A fitted model's guesses for known or invented materials (not first-principles results).

With an ML model of the study of adsorption in HSE06+D4 (starting from r2SCAN's structures), we obtain for a (40-1)-oriented surface of Ca2Pt6P [C2/m, no. 12] an adsorption energy of OH by HSE06+D4 of -0.76 eV.

Calculations on a (10-11)-oriented surface of Hf2Ti2Te2Pd9Au9 [R-3m, no. 166] with ML-BEEF-vdW, on RPBE's structures yield an adsorption energy of OH by BEEF-vdW of -0.98 eV.

Calculations on a (100)-oriented surface of CaTiO3 [Amm2, no. 38] with ML-RPBE yield an adsorption energy of N by RPBE of 2.30 eV.

With ML-RPBE, we obtain for a (110)-oriented surface of NiTiW3O12 [P213, no. 198] an adsorption energy of N by RPBE of 2.15 eV.

Calculations on a (001)-oriented surface of Mg13Ga3 [Pmm2, no. 25] with ML-RPBE yield an adsorption energy of H by RPBE of -0.02 eV.

Calculations on a (001)-oriented surface of TiGa3 [Pnma, no. 62] with ML-RPBE yield an adsorption energy of C by RPBE of 2.09 eV.

Calculations on a (010)-oriented surface of KNiOs2O8 [C2/m, no. 12] with ML-RPBE yield an adsorption energy of H by RPBE of -0.63 eV.

With ML-r2SCAN, we obtain for a (10-11)-oriented surface of LuHf2As3 [R-3m, no. 166] an adsorption energy of H by r2SCAN of -0.96 eV.